Surrogate-model predictions

Within surrogate HSE06, the N_i-Ni_i pair in HfO2 (space group Pca21) (remark: shallow levels aren't counted) is found to have a ε(-1/-3) − E_V of 5.5 eV.